LiHgBi [Pnma] / ML-r2SCAN+D4 / enthalpy of formation: -0.23 eV/atom
Zn2InNbN4 [Pmn21] / ML-HSE06 / enthalpy of formation: -0.37 eV/atom
Sr2Pd3P3 [Cmcm] / ML-r2SCAN / enthalpy of formation: -0.94 eV/atom
TePt<sub>2</sub>SeO<sub>10</sub> [P2<sub>1</sub>2<sub>1</sub>2<sub>1</sub>] / ML-r2SCAN+rVV10 / enthalpy of formation: -0.65 eV/atom